the InₓGa₁₋ₓAs (x = 0.5)/AlP heterojunction, (001) orientation, at the in-plane lattice constant of GaAs₀.₂₅Sb₀.₇₅ was studied in ML-HSE06 + spin-orbit coupling (remark: this method failed a lab check), where its hole barrier from the first layer into the second equals 0.56 eV.
Within ML-HSE06 + spin-orbit coupling, Al0.125Ga0.875N/In0.25Al0.625Ga0.125N on GaN(10−10) (remark: this method failed a lab check) is found to have a hole barrier from the first layer into the second of 0.08 eV.
the InAs₁₋ₓPₓ (x = 0.375)/InₓAl₁₋ₓAs (x = 0.6875) heterojunction, (001) orientation, at the in-plane lattice constant of AlAs₀.₃₇₅Sb₀.₆₂₅ was studied in ML-HSE06 + spin-orbit coupling (remark: this method failed a lab check), where its hole barrier from the first layer into the second equals 0.03 eV.
the In₀.₀₆₂₅Al₀.₅Ga₀.₄₃₇₅Sb/InAs heterojunction, (001) orientation, at the in-plane lattice constant of Al₀.₉₃₇₅Ga₀.₀₆₂₅Sb was studied in ML-HSE06 + spin-orbit coupling (remark: this method failed a lab check), where its hole barrier from the first layer into the second equals 0.33 eV.
Within ML-HSE06 + spin-orbit coupling, AlAs0.3125Sb0.6875/MgSe0.8125Te0.1875 on GaSb(001) (remark: this method failed a lab check) is found to have a hole barrier from the first layer into the second of 1.63 eV.
Within ML-HSE06 + spin-orbit coupling, CdS0.6875Se0.3125/In0.375Ga0.625As on InP0.9375Sb0.0625(001) (remark: this method failed a lab check) is found to have a hole barrier from the first layer into the second of -1.20 eV.
the Zn₀.₀₆₂₅Mg₀.₉₃₇₅S₀.₄₃₇₅Te₀.₅₆₂₅/AlAs₁₋ₓSbₓ (x = 0.5625) heterojunction, (001) orientation, at the in-plane lattice constant of ZnTe was studied in ML-HSE06 + spin-orbit coupling (remark: this method failed a lab check), where its hole barrier from the first layer into the second equals -1.18 eV.
the Si₁₋ₓGeₓ (x = 0.4375)/Ge heterojunction, (110) orientation, at the in-plane lattice constant of Si was studied in ML-HSE06 + spin-orbit coupling (remark: this method failed a lab check), where its hole barrier from the first layer into the second equals -0.62 eV.
the MgₓZn₁₋ₓO (x = 0.25)/AlₓGa₁₋ₓN (x = 0.75) heterojunction, (0001) orientation, at the in-plane lattice constant of GaN was studied in ML-HSE06 + spin-orbit coupling (remark: this method failed a lab check), where its hole barrier from the first layer into the second equals 0.33 eV.
Si0.75Ge0.125Sn0.125/Si0.75Ge0.25 on Si0.75Ge0.25(001) was studied in ML-HSE06 + spin-orbit coupling (remark: this method failed a lab check), where its hole barrier from the first layer into the second equals 0.34 eV.
Within ML-HSE06 + spin-orbit coupling, ZnTe/Hg0.1875Zn0.5625Mg0.25Se on InP(001) (remark: this method failed a lab check) is found to have a hole barrier from the first layer into the second of 1.01 eV.
Within ML-HSE06 + spin-orbit coupling, the In₀.₃₁₂₅Ga₀.₆₈₇₅As₀.₈₇₅Sb₀.₁₂₅/In₀.₁₂₅Ga₀.₈₇₅As₀.₆₈₇₅Sb₀.₃₁₂₅ heterojunction, (001) orientation, at the in-plane lattice constant of GaAs (remark: this method failed a lab check) is found to have a hole barrier from the first layer into the second of -0.17 eV.